Estimates, from a fitted model

For each compound: ML-estimated in-plane lattice constant [ångströms]; ML-estimated formation enthalpy [eV/atom]; ML-estimated heat conductivity [W/m·K]
ErTi2Fe4 (I4/mmm, tetragonal): 6.8, -0.23, 11.0
Pm-3m AlEr3O: 4.67, -1.47, 16.0
ordered Mg0.5Zn0.5 (Fm-3m, cubic): 5.35, -0.12, 74
R32 NH4Fe2BO3Cl2: 7.7, -1.27, 1.97
P4/nmm CaInAsF: 4.16, -1.92, 2.40
Gd2NbZrO7 (Fd-3m, cubic): 9.9, -3.59, 1.27
AgCdLiS2 (P-3m1, trigonal): 4.28, -0.77, 1.15
MnSbS (P213, cubic): 5.83, -0.55, 2.52